Learned estimates of DFT results for real and hypothetical materials (not simulated directly)

Compound; Method; Remark; Result
interface of AlGaP (Al fraction 0.3125) with AlAsP (P fraction 0.4375) on a (110) GaAs substrate; ML-HSE06 + SOC; this method failed a lab check; valence band offset ΔEv (positive if lower in AlAs0.5625P0.4375) 0.2 eV
interface of SiGe (Ge fraction 0.03125) with Si0.46875Ge0.4375Sn0.09375 on a (001) GaAs substrate; ML-HSE06 + SOC; this method failed a lab check; valence band offset ΔEv (positive if lower in Si0.46875Ge0.4375Sn0.09375) -0.3 eV
interface of AlGaAs (Al fraction 0.375) with In0.1875Al0.375Ga0.4375As on a (001) GaAs substrate; ML-HSE06 + SOC; this method failed a lab check; valence band offset ΔEv (positive if lower in In0.1875Al0.375Ga0.4375As) -0.1 eV
interface of InAsP (P fraction 0.375) with InAs on a (001) GaSb substrate; ML-HSE06 + SOC; this method failed a lab check; valence band offset ΔEv (positive if lower in InAs) -0.1 eV
interface of AlAs with ZnCdS (Zn fraction 0.375) on a (110) GaAs substrate; ML-HSE06 + SOC; this method failed a lab check; valence band offset ΔEv (positive if lower in Zn0.375Cd0.625S) 1.1 eV
interface of ZnCdTe (Zn fraction 0.1875) with In0.4375Al0.1875Ga0.375As on a (001) ZnTe substrate; ML-HSE06 + SOC; this method failed a lab check; valence band offset ΔEv (positive if lower in In0.4375Al0.1875Ga0.375As) 0.1 eV
interface of InAsP (P fraction 0.1875) with In0.125Al0.4375Ga0.4375As on a (001) InP substrate; ML-HSE06 + SOC; this method failed a lab check; valence band offset ΔEv (positive if lower in In0.125Al0.4375Ga0.4375As) 0.1 eV
interface of CdS with AlGaSb (Al fraction 0.125) on a (001) In0.875Ga0.125As substrate; ML-HSE06 + SOC; this method failed a lab check; valence band offset ΔEv (positive if lower in Al0.125Ga0.875Sb) -1.9 eV
interface of MgSSe (Se fraction 0.0625) with HgMgS (Hg fraction 0.0625) on a (110) InP substrate; ML-HSE06 + SOC; this method failed a lab check; valence band offset ΔEv (positive if lower in Hg0.0625Mg0.9375S) -0.1 eV
interface of SiGe (Ge fraction 0.6875) with GaAsP (P fraction 0.5) on a (001) GaAs substrate; ML-HSE06 + SOC; this method failed a lab check; valence band offset ΔEv (positive if lower in GaAs0.5P0.5) 0.5 eV
interface of GaAsP (P fraction 0.0625) with AlAs on a (110) Ge substrate; ML-HSE06 + SOC; this method failed a lab check; valence band offset ΔEv (positive if lower in AlAs) 0.6 eV
interface of ZnCdSe (Zn fraction 0.375) with In0.1875Al0.3125Ga0.5As0.8125P0.1875 on a (001) AlAs0.6875Sb0.3125 substrate; ML-HSE06 + SOC; this method failed a lab check; valence band offset ΔEv (positive if lower in In0.1875Al0.3125Ga0.5As0.8125P0.1875) -0.7 eV
interface of InGaAs (In fraction 0.25) with In0.8125Ga0.1875As0.8125P0.1875 on a (001) InP substrate; ML-HSE06 + SOC; this method failed a lab check; valence band offset ΔEv (positive if lower in In0.8125Ga0.1875As0.8125P0.1875) 0.1 eV
interface of Al0.1875Ga0.8125As0.9375Sb0.0625 with Al0.0625Ga0.9375As0.6875P0.3125 on a (001) AlAs0.4375P0.5625 substrate; ML-HSE06 + SOC; this method failed a lab check; valence band offset ΔEv (positive if lower in Al0.0625Ga0.9375As0.6875P0.3125) 0.3 eV
interface of In0.625Al0.1875Ga0.1875As with Al0.75Ga0.25As0.375Sb0.625 on a (110) AlAs substrate; ML-HSE06 + SOC; this method failed a lab check; valence band offset ΔEv (positive if lower in Al0.75Ga0.25As0.375Sb0.625) -0.3 eV
ZnTe/Zn0.1875Cd0.8125S on Al0.625Ga0.375Sb(001); ML-HSE06 + SOC; this method failed a lab check; valence band offset ΔEv (positive if lower in Zn0.1875Cd0.8125S) 1.1 eV
In0.1875Ga0.8125As0.3125P0.6875/In0.0625Al0.9375As on AlP(001); ML-HSE06 + SOC; this method failed a lab check; valence band offset ΔEv (positive if lower in In0.0625Al0.9375As) 0.2 eV
interface of GaAsP (P fraction 0.0625) with In0.25Ga0.75As0.8125P0.1875 on a (001) GaAs substrate; ML-HSE06 + SOC; this method failed a lab check; valence band offset ΔEv (positive if lower in In0.25Ga0.75As0.8125P0.1875) 0.0 eV
interface of In0.5Ga0.5As0.75Sb0.25 with InAlAs (In fraction 0.5625) on a (001) InAs0.6875Sb0.3125 substrate; ML-HSE06 + SOC; this method failed a lab check; valence band offset ΔEv (positive if lower in In0.5625Al0.4375As) 0.3 eV
interface of Al0.4375Ga0.5625As0.75P0.25 with InAlAs (In fraction 0.625) on a (110) Ge substrate; ML-HSE06 + SOC; this method failed a lab check; valence band offset ΔEv (positive if lower in In0.625Al0.375As) -0.4 eV
interface of InGaAs (In fraction 0.8125) with CdSeTe (Te fraction 0.3125) on a (001) Zn0.5625Mg0.4375Te substrate; ML-HSE06 + SOC; this method failed a lab check; valence band offset ΔEv (positive if lower in CdSe0.6875Te0.3125) 0.5 eV
In0.8125Al0.1875As/Hg0.375Cd0.375Mg0.25S0.625Se0.375 on Zn0.625Cd0.375Se(001); ML-HSE06 + SOC; this method failed a lab check; valence band offset ΔEv (positive if lower in Hg0.375Cd0.375Mg0.25S0.625Se0.375) 1.0 eV
interface of CdS0.0625Se0.625Te0.3125 with AlAs on a (110) In0.75Al0.25As substrate; ML-HSE06 + SOC; this method failed a lab check; valence band offset ΔEv (positive if lower in AlAs) 0.0 eV
interface of SiGe (Ge fraction 0.3125) with Si0.28125Ge0.59375Sn0.125 on a (001) Si0.28125Ge0.71875 substrate; ML-HSE06 + SOC; this method failed a lab check; valence band offset ΔEv (positive if lower in Si0.28125Ge0.59375Sn0.125) -0.5 eV
interface of Al0.25Ga0.75As0.5Sb0.5 with InAlP (In fraction 0.8125) on a (001) GaAs substrate; ML-HSE06 + SOC; this method failed a lab check; valence band offset ΔEv (positive if lower in In0.8125Al0.1875P) 1.0 eV
interface of ZnS0.0625Se0.8125Te0.125 with InAlP (In fraction 0.3125) on a (001) GaAs substrate; ML-HSE06 + SOC; this method failed a lab check; valence band offset ΔEv (positive if lower in In0.3125Al0.6875P) 0.1 eV
interface of Al0.9375Ga0.0625As0.375Sb0.625 with AlAsSb (Sb fraction 0.8125) on a (001) InAs substrate; ML-HSE06 + SOC; this method failed a lab check; valence band offset ΔEv (positive if lower in AlAs0.1875Sb0.8125) 0.0 eV
interface of AlSb with In0.3125Al0.6875As0.25Sb0.75 on a (110) GaSb substrate; ML-HSE06 + SOC; this method failed a lab check; valence band offset ΔEv (positive if lower in In0.3125Al0.6875As0.25Sb0.75) 0.0 eV
In0.875Ga0.125As/In0.25Al0.75As on GaAs(001); ML-HSE06 + SOC; this method failed a lab check; valence band offset ΔEv (positive if lower in In0.25Al0.75As) 0.6 eV
interface of In0.0625Ga0.9375As0.75Sb0.25 with AlP on a (001) In0.375Ga0.625As substrate; ML-HSE06 + SOC; this method failed a lab check; valence band offset ΔEv (positive if lower in AlP) 1.0 eV
In0.5625Al0.25Ga0.1875As/InAs0.6875P0.3125 on InP(001); ML-HSE06 + SOC; this method failed a lab check; valence band offset ΔEv (positive if lower in InAs0.6875P0.3125) -0.1 eV
In0.0625Al0.9375As/Al0.3125Ga0.6875Sb on GaSb(001); ML-HSE06 + SOC; this method failed a lab check; valence band offset ΔEv (positive if lower in Al0.3125Ga0.6875Sb) -0.7 eV